Estimated by a model fitted to DFT

Q: What does surrogate HSE06 give for the interstitial W atom [+4] in GeO2 (α-quartz)?
A: The migration barrier is 1.46 eV.

Q: What does surrogate r2SCAN give for substitutional Ba on the Ti sublattice diffusing with a Ti vacancy with charge -6 in TiO2 (I41/amd) (anatase)?
A: The long-range migration barrier is 2.28 eV.

Q: What does ML-estimated HSE06 give for Nb(i)^+2 in ZrO2 (tetragonal)?
A: The migration barrier is 2.54 eV.

Task: estimate the estimated HSE06 result for Zn migration by the interstitial mechanism in Si2N2O (Cmc21) (orthorhombic, charge +1).
Answer: energy barrier for diffusion (excluding formation) 0.41 eV

Q: What does ML-HSE06 give for the interstitial Co atom in the -1 charge state in 4H-SiC?
A: The rate-limiting migration barrier is 1.87 eV.

Q: What does ML-r2SCAN give for C migration by the interstitial mechanism in CdTe (F-43m) (zinc-blende, charge -1)?
A: The hopping barrier for long-range diffusion is 0.73 eV.

Task: estimate the ML-predicted r2SCAN result for vacancy-mediated Ag_Au (V_Au partner) in Au (fcc).
Answer: rate-limiting migration barrier 0.84 eV

Task: estimate the ML-predicted HSE06 result for the +4 state of Ru_i in BAs (zinc-blende).
Answer: activation energy for migration 2.96 eV